Rough figures, taken from calculations and perturbed at random

Sb migration by the interstitial mechanism in AlAs (space group F-43m) (zinc-blende, charge -1) was studied in approximate HSE06 (remark: In r2SCAN a form with the displaced host atom further from the guest, or the host further rearranged, lies up to 0.6 eV below the lowest compact form), where its migration energy (in all three dimensions) equals 1.17 eV. F_int^+1 in tetragonal SrTiO3 was studied in approximate r2SCAN (remark: r2SCAN's barrier changed by +0.56 eV from the smaller supercell to the larger, so it may not be converged in the cell's size; At the highest saddle the closed shell isn't the lowest electronic state), where its long-range migration barrier (in all three dimensions) equals 2.96 eV. The -1 state of interstitially diffusing As in BeO (space group P63mc) (wurtzite) was studied in approximate HSE06, where its migration barrier (in all three dimensions) equals 1.44 eV. Within approximate r2SCAN, the +3 state of Al on interstitial sites in ZnO (wurtzite) (remark: In r2SCAN a form with the displaced host atom further from the guest, or the host further rearranged, lies up to 0.3 eV below the lowest compact form) is found to have an activation energy for migration (within the (0 0 1) plane) of 1.57 eV. C on O moving with a neighbouring V_O with charge 0 in anatase TiO2 was studied in approximate r2SCAN, where its long-range migration barrier (along [0 1 0]) equals 1.87 eV. Within approximate HSE06, W atom at an interstitial site in the +3 charge state in SnO (space group P4/nmm) (tetragonal, unpaired electrons: 1) (remark: r2SCAN's barrier changed by +0.41 eV from the smaller supercell to the larger, so it may not be converged in the cell's size) is found to have a migration enthalpy (within the (0 0 1) plane) of 2.52 eV. Within approximate HSE06, the +1 state of In_C–V_C pair in C (diamond-cubic) (remark: At the highest saddle the closed shell isn't the lowest electronic state) is found to have a migration barrier (in all three dimensions) of 11.24 eV. The interstitial Sn atom in charge state 0 in Cu2O (space group Pn-3m) (cuprite) was studied in approximate r2SCAN (remark: The lowest form's or the saddle's largest moves, in the smaller cell and then in HSE06, add up to over 0.8 Å, so HSE06's value is less sure), where its hopping barrier for long-range diffusion (in all three dimensions) equals 0.86 eV. Within approximate r2SCAN, Al-site Zn with an adjacent Al vacancy [-4] in AlN (space group P63mc) (wurtzite) (remark: The guest and the vacancy have formal charges of one sign, so they may repel, and be kept together only by the definition) is found to have a migration enthalpy (within the (0 0 1) plane) of 2.37 eV. Within approximate r2SCAN, interstitial K diffusion in Si2N2O (space group Cmc21) (orthorhombic, charge +1) is found to have a migration energy (along [0 0 1]) of 0.97 eV. Be substituting Cd and migrating via a Cd vacancy carrying total charge -2 in CdTe (space group F-43m) (zinc-blende) was studied in approximate r2SCAN (remark: The lowest form's or the saddle's largest moves, in the smaller cell and then in HSE06, add up to over 0.8 Å, so HSE06's value is less sure), where its long-range migration barrier (in all three dimensions) equals 1.52 eV. Within approximate r2SCAN, vacancy-mediated scandium diffusion in ZnSe (space group F-43m) (zinc-blende, on Zn's site, paired with a vacancy of Zn, charge -1) is found to have an activation energy for migration (in all three dimensions) of 0.96 eV. Within approximate HSE06, P interstitial [-1] in rhombohedral YOF is found to have a kinetic barrier to long-range diffusion (in all three dimensions) of 1.4 eV. W atom at an interstitial site, q = +6 in ZrSiO4 (zircon-type) was studied in approximate r2SCAN, where its diffusion barrier (along [0 0 1]) equals 1.42 eV. Within approximate r2SCAN, interstitial Sb with charge +3 in 4H-SiC is found to have a rate-limiting migration barrier (within the (0 0 1) plane) of 3.93 eV. Co on the Ti site paired with a Ti vacancy in TiN (rock-salt) was studied in approximate r2SCAN (remark: The lowest form has the vacancy as far from the guest as the definition allows, so they may repel, and be kept together only by the definition), where its hopping barrier for long-range diffusion (in all three dimensions) equals 2.82 eV. Within approximate HSE06, P on interstitial sites in the +3 charge state in GeO2 (space group P42/mnm) (rutile) is found to have a diffusion barrier (in all three dimensions) of 3.42 eV. Co_Ta + V_Ta complex in TaN (WC-type) was studied in approximate r2SCAN, where its migration enthalpy (within the (0 0 1) plane) equals 3.48 eV. Interstitial C with charge -2 in Y3Al5O12 (garnet) was studied in approximate HSE06, where its migration barrier (in all three dimensions) equals 1.58 eV. Interstitially diffusing B in the +1 charge state in SiGe, ordered as zinc blende (the real alloy is random) was studied in approximate r2SCAN, where its migration energy (in all three dimensions) equals 0.55 eV. Within approximate r2SCAN, Cr(i) carrying total charge 0 in HfO2 (space group Pca21) (polar orthorhombic, unpaired electrons: 2) (remark: If the spin changes on the way, to 4 unpaired electrons, the barrier in r2SCAN could be as low as 1.75 eV; If the spin changes on the way, to 4 unpaired electrons, the barrier in HSE06 could be as low as 1.60 eV) is found to have a rate-limiting migration barrier (along [0 0 1]) of 2.36 eV. Diffusing Ag interstitials, q = +1 in WS2 (space group P63/mmc) (bulk 2H) was studied in approximate r2SCAN, where its migration barrier (within the (0 0 1) plane) equals 0.63 eV. Within approximate r2SCAN, interstitial Si with charge +4 in LiTaO3 (rhombohedral) is found to have a hopping barrier for long-range diffusion (in all three dimensions) of 2.19 eV. Within approximate r2SCAN, the Mg interstitial carrying total charge +2 in silicon is found to have an energy barrier for diffusion (excluding formation) (in all three dimensions) of 0.86 eV.